Machine-learning estimates, not calculations

At the surrogate r2SCAN level, S on Ta moving with a neighbouring V_Ta in Ta (bcc) shows an activation energy for migration of 1.11 eV.